amorphous S0.57Te0.18Ga0.15Si0.1 by ML-r²SCAN+D3 (remark: a learned potential made the glass) => energy of formation per atom -0.4 eV/atom